The (010) surface of LaY2Si2Te (Pmmn) was studied in an ML model of the study of adsorption in HSE06+D4 (starting from r2SCAN's structures), where its NH3 adsorption energy (HSE06+D4) equals -0.9 eV.

The (11-23) surface of Ba6Zn3AgPt3Au2 (R3) was studied in ML-RPBE, where its DFT-RPBE adsorption energy E_ads of H equals -0.3 eV.

Within an ML model of the study of adsorption in HSE06 (starting from r2SCAN's structures), the Fe8YZr3(10-11) surface (R3m, #160) is found to have a ΔE_ads(CO) at the HSE06 level of -2.6 eV.

The (10-10) surface of LaPd2Al3 (P6/mmm) was studied in ML-RPBE, where its DFT-RPBE adsorption energy E_ads of H equals -0.5 eV.

Within ML-RPBE, the GaNaSi(101) surface (P4/nmm, #129) is found to have a DFT-RPBE adsorption energy E_ads of H of 0.0 eV.

the Hf3PdSb7(001) surface (Pnma, #62) was studied in ML-RPBE, where its DFT-RPBE adsorption energy E_ads of H equals -0.1 eV.

the BiMgPd14(100) surface (P4/mmm, #123) was studied in ML-RPBE, where its DFT-RPBE adsorption energy E_ads of O equals 1.1 eV.

the Cu4IrZr5(102) surface (P4/mmm, #123) was studied in ML-RPBE, where its DFT-RPBE adsorption energy E_ads of H equals -0.8 eV.

Within an ML model of the study of adsorption in HSE06 (starting from r2SCAN's structures), the BaCu4HfNi2P10(101) surface (P42/mnm, #136) is found to have an energy of sulfur adsorption with the Heyd–Scuseria–Ernzerhof (HSE06) functional of -0.9 eV.

the BiInO3(11-20) surface (P63cm, #185) was studied in ML-r2SCAN, where its oxygen adsorption energy calculated with the r²SCAN functional equals 2.8 eV.

the Al5P3Te3(010) surface (Cc, #9) was studied in ML-RPBE, where its DFT-RPBE adsorption energy E_ads of N equals 0.6 eV.

The (111) surface of AgSbS2 (Cmme) was studied in ML-RPBE, where its *OOH adsorption energy ΔE from RPBE equals 4.2 eV.

the Hf4In5Mn2(031) surface (Pbam, #55) was studied in an ML model of the study of adsorption in HSE06+D4 (starting from r2SCAN's structures), where its ΔE_ads of S (HSE06-D4) equals -3.2 eV.

The (100) surface of InSb (Fm-3m) was studied in ML-RPBE, where its *OH adsorption energy ΔE from RPBE equals 0.4 eV.

Within ML-RPBE, the GeRh2Zn(110) surface (Fm-3m, #225) is found to have a DFT-RPBE adsorption energy E_ads of H of -0.3 eV.

the GeSbSc(001) surface (P4/nmm, #129) was studied in an ML model of the study of adsorption in HSE06 (starting from r2SCAN's structures), where its energy of oxygen adsorption with the Heyd–Scuseria–Ernzerhof (HSE06) functional equals -0.1 eV.

Within ML-r2SCAN, the B2In2MoSi(130) surface (Cmcm, #63) is found to have a carbon adsorption energy calculated with the r²SCAN functional of 2.8 eV.

The (310) surface of Y10TiRu3Pt2 (I4/mcm) was studied in ML-r2SCAN, where its oxygen adsorption energy calculated with the r²SCAN functional equals -3.6 eV.

the Mg2MnO5Ti(101) surface (Ima2, #46) was studied in an ML model of the study of adsorption in HSE06+D4 (starting from r2SCAN's structures), where its OH adsorption energy (HSE06+D4) equals -0.6 eV.

Within ML-RPBE, the Al13TaW2(10-11) surface (R-3, #148) is found to have a DFT-RPBE adsorption energy E_ads of N of -1.1 eV.

Within ML-r2SCAN, the Ge3La2Ni4Pd(112) surface (P-4m2, #115) is found to have an adsorption energy of NH3 calculated with the r²SCAN functional of -1.0 eV.

The (11-20) surface of Hf3Fe8Y (R3m) was studied in ML-RPBE, where its DFT-RPBE adsorption energy E_ads of H equals -0.8 eV.

the Bi5Ir2O12(10-1) surface (C2/m, #12) was studied in an ML model of the study of adsorption in HSE06+D4 (starting from r2SCAN's structures), where its ΔE_ads of N (HSE06-D4) equals 2.1 eV.

Within ML-r2SCAN, the PS3Sc8Se3(02-21) surface (R-3m, #166) is found to have an adsorption energy of H2O calculated with the r²SCAN functional of -1.1 eV.

the AsGe2Si3(0001) surface (R-3m, #166) was studied in ML-RPBE, where its DFT-RPBE adsorption energy E_ads of N equals 1.9 eV.

Within an ML model of the study of adsorption in HSE06 (starting from r2SCAN's structures), the (001) surface of Ni2Ru3Zn (P4/mmm) is found to have a ΔE_ads(N2) at the HSE06 level of -0.4 eV.

Within an ML model of the study of adsorption in HSE06+D4 (starting from r2SCAN's structures), the GeO3Zn(11-20) surface (R3c, #161) is found to have an OH adsorption energy (HSE06+D4) of 1.3 eV.

the BaCaLa2Ni(201) surface (P4/mmm, #123) was studied in ML-RPBE, where its DFT-RPBE adsorption energy E_ads of H equals -0.6 eV.

Within ML-RPBE, the Al10MgP10SiTe3(001) surface (C2/m, #12) is found to have a DFT-RPBE adsorption energy E_ads of H of 0.1 eV.

the C3Nb4Si MAX phase(20-21) surface was studied in an ML model of the study of adsorption in HSE06+D4 (starting from r2SCAN's structures), where its ΔE_ads of O (HSE06-D4) equals -1.6 eV.

Within ML-RPBE, the B2C2Ca(112) surface (I4/mcm, #140) is found to have a DFT-RPBE adsorption energy E_ads of N of 0.0 eV.

The (001) surface of V3Si5Ge5Mo2 (C2/c) was studied in ML-RPBE, where its DFT-RPBE adsorption energy E_ads of H equals -0.1 eV.